LaCuO2(01-12) on aluminum arsenide (110), coincidence cell 2 | ML-r2SCAN+rVV10 (remark: this method failed a lab check) | ideal work of separation (W_sep) 1.00 J/m2
AgRhF4 (Cmmm), fluorine self-interstitial | ML-HSE06 (remark: further charges may be stable) | (-/0) thermodynamic transition level above the valence band edge 0.97 eV